# Approximate values from a learned model for materials that may not exist

Calculations on monoclinic C12H12W2O4Ca2 (C2/c, #15) with ML-r2SCAN + SOC yield a spin-splitting coefficient αVB of 0.0000 eV Å.
With ML-DFT-r2SCAN, we obtain for rhombohedral Fe3 Ho1 Ni4 (R-3m, #166) a spectral reflectance R(λ) at 450 nm of 56.6 %.
Calculations on the (001) face of monoclinic Cd1 Na2 Se3 Si1 Te1 (Cm, #8) (from the bulk band edges) with ML-DFT-HSE06 yield an electron affinity (EA) of 2.60 eV.
With ML-DFT-r2SCAN, we obtain for hexagonal Eu1 Ga1 Sn1 (P63/mmc, #194) an absorption cross section per unit volume of a small sphere in water from 400 to 700 nm of 11.3 μm²/μm³.
With ML-r2SCAN with HSE06 band edges, we obtain for interstitial beryllium (Be_i) in monoclinic ordered Mg0.75Cd0.25Be2Se3 (Pm, #6) (in the growth that favours it most) (remark: further charges may be stable) an energy of formation for net charge -1 with the electron chemical potential at the VBM of 6.75 eV.
Calculations on rhombohedral Ba2 O6 Sn1 W1 (R3, #146) with ML-DFT-r2SCAN yield a vibrational free energy F_vib at T = 600 K of -113 meV per atom.
Calculations on rhombohedral As4 Ba3 Si1 Sr1 (R3m, #160) with ML-DFT-r2SCAN yield a mass per unit volume of 4.78 g/cm3.
Calculations on orthorhombic Ag1 Bi1 In2 Re1 (Cmcm, #63) with ML-DFT-r2SCAN yield an interband part of Im ε(ω) at a photon energy of 0.5 eV of 32.7.
With ML-r2SCAN+rVV10, we obtain for Pb(001) on a zircon-structured YVO4(110) substrate an equilibrium interface separation deq of 2.59 Å.
Calculations on Hf9Mg4Ti2Ni9 (P-31m) with ML-DFT-r2SCAN yield a C33 of 182 GPa.
With ML-DFT-r2SCAN, we obtain for rhombohedral In1 Si2 Sr4 (R-3m, #166) a spectral reflectance R(λ) at 550 nm of 45.5 %.
With ML-r2SCAN+rVV10 and r2SCAN, we obtain for monoclinic C4H6NiS6 (P21/c, #14) a highest polar longitudinal optical phonon frequency of 2949 cm-1.
Calculations on orthorhombic Ca1 Er2 Se4 (Pnma, #62) (at 300 K) with ML-DFT-r2SCAN yield a lattice thermal conductivity at a grain size of 100 nm of 1.64 W/mK.
Calculations on Al2Se2Te (I41md) (at 300 K) with ML-r2SCAN+rVV10 yield a median vg of heat-carrying phonons of 1.87 km/s.
Calculations on tetragonal Co3 Mn4 Pt1 Sc2 (P-4m2, #115) with ML-DFT-r2SCAN yield a wavelength at the reflectance minimum of 500 nm.
With ML-DFT-r2SCAN, we obtain for orthorhombic La1 Pt1 Zn1 (Imma, #74) an interband part of Im ε(ω) at a photon energy of 1.25 eV of 28.7.